Ta₃Al electrode on amorphous Al₂O₃, with 7 O/nm² at the interface; ML-DFT (r2SCAN) (remark: a learned potential made the glass; this method failed a lab check); effective metal work function: 4.0 eV
MnZr electrode on amorphous HfO₂; ML-DFT (r2SCAN) (remark: a learned potential made the glass; this method failed a lab check); effective metal work function: 3.5 eV
AuSc electrode on amorphous SiO₂; ML-DFT (r2SCAN) (remark: a learned potential made the glass; this method failed a lab check); effective metal work function: 3.5 eV
crystalline W₃YN₄ electrode on amorphous ZrO₂; ML-DFT (r2SCAN) (remark: a learned potential made the glass; this method failed a lab check); effective metal work function: 3.8 eV
LaAu electrode on amorphous SiO₂; ML-DFT (r2SCAN) (remark: a learned potential made the glass; this method failed a lab check); effective metal work function: 3.2 eV
Re₃Ta electrode on amorphous HfO₂, with 2 O/nm² at the interface; ML-DFT (r2SCAN) (remark: a learned potential made the glass; this method failed a lab check); effective metal work function: 4.1 eV
Al₃Sc electrode on amorphous HfO₂, with 4.5 O/nm² at the interface; ML-DFT (r2SCAN) (remark: a learned potential made the glass; this method failed a lab check); effective metal work function: 3.5 eV
crystalline Hf3MoN4 on amorphous Al2O3 with 2 O/nm² between them; ML-DFT (r2SCAN) (remark: a learned potential made the glass; this method failed a lab check); effective metal work function: 3.9 eV
Cu₃Mo electrode on amorphous HfSiO₄; ML-DFT (r2SCAN) (remark: a learned potential made the glass; this method failed a lab check); effective metal work function: 4.2 eV
Ir₃V electrode on amorphous ZrO₂, with 7 O/nm² at the interface; ML-DFT (r2SCAN) (remark: a learned potential made the glass; this method failed a lab check); effective metal work function: 5.4 eV
Re electrode on amorphous HfO₂; ML-DFT (r2SCAN) (remark: a learned potential made the glass; this method failed a lab check); effective metal work function: 4.1 eV
crystalline AlTcC2 on amorphous SiO2; ML-DFT (r2SCAN) (remark: a learned potential made the glass; this method failed a lab check); effective metal work function: 4.0 eV
crystalline MgTc electrode on amorphous Al₂O₃, with 4.5 O/nm² at the interface; ML-DFT (r2SCAN) (remark: a learned potential made the glass; this method failed a lab check); effective metal work function: 3.6 eV
Pb₃Bi electrode on amorphous Al₂O₃; ML-DFT (r2SCAN) (remark: a learned potential made the glass; this method failed a lab check); effective metal work function: 4.1 eV
crystalline BeTiN2 on amorphous HfSiO4; ML-DFT (r2SCAN) (remark: a learned potential made the glass; this method failed a lab check); effective metal work function: 4.3 eV
crystalline WTaC₂ electrode on amorphous ZrO₂; ML-DFT (r2SCAN) (remark: a learned potential made the glass; this method failed a lab check); effective metal work function: 4.0 eV
MnSi electrode on amorphous Al₂O₃; ML-DFT (r2SCAN) (remark: a learned potential made the glass; this method failed a lab check); effective metal work function: 4.3 eV
V3Be on amorphous SiO2; ML-DFT (r2SCAN) (remark: a learned potential made the glass; this method failed a lab check); effective metal work function: 4.0 eV
crystalline TaWN₂ electrode on amorphous ZrO₂, with 4.5 O/nm² at the interface; ML-DFT (r2SCAN) (remark: a learned potential made the glass; this method failed a lab check); effective metal work function: 4.4 eV
CaHg electrode on amorphous HfO₂; ML-DFT (r2SCAN) (remark: a learned potential made the glass; this method failed a lab check); effective metal work function: 3.3 eV
Ir₃In electrode on amorphous HfO₂; ML-DFT (r2SCAN) (remark: a learned potential made the glass; this method failed a lab check); effective metal work function: 4.3 eV
W₃Os electrode on amorphous HfO₂, with 7 O/nm² at the interface; ML-DFT (r2SCAN) (remark: a learned potential made the glass; this method failed a lab check); effective metal work function: 4.6 eV
crystalline Ta₃NbC₄ electrode on amorphous HfO₂; ML-DFT (r2SCAN) (remark: a learned potential made the glass; this method failed a lab check); effective metal work function: 4.0 eV
Re₃Au electrode on amorphous ZrO₂; ML-DFT (r2SCAN) (remark: a learned potential made the glass; this method failed a lab check); effective metal work function: 4.4 eV
crystalline Zr₃PdC₄ electrode on amorphous HfSiO₄, with 4.5 O/nm² at the interface; ML-DFT (r2SCAN) (remark: a learned potential made the glass; this method failed a lab check); effective metal work function: 4.0 eV
crystalline Ti₃Ir electrode on amorphous ZrO₂; ML-DFT (r2SCAN) (remark: a learned potential made the glass; this method failed a lab check); effective metal work function: 3.7 eV
largely disordered CdTc electrode on amorphous HfO₂; ML-DFT (r2SCAN) (remark: a learned potential made the glass; this method failed a lab check); effective metal work function: 3.9 eV
Ti₃Ta electrode on amorphous Al₂O₃, with 4.5 O/nm² at the interface; ML-DFT (r2SCAN) (remark: a learned potential made the glass; this method failed a lab check); effective metal work function: 3.8 eV
Ta₃Ga electrode on amorphous ZrO₂, with 2 O/nm² at the interface; ML-DFT (r2SCAN) (remark: a learned potential made the glass; this method failed a lab check); effective metal work function: 3.9 eV
GaRu on amorphous HfO2 with 7 O/nm² between them; ML-DFT (r2SCAN) (remark: a learned potential made the glass; this method failed a lab check); effective metal work function: 4.8 eV
largely disordered HfNi on amorphous ZrO2; ML-DFT (r2SCAN) (remark: a learned potential made the glass; this method failed a lab check); effective metal work function: 3.6 eV
Ni₃La electrode on amorphous HfO₂, with 4.5 O/nm² at the interface; ML-DFT (r2SCAN) (remark: a learned potential made the glass; this method failed a lab check); effective metal work function: 3.8 eV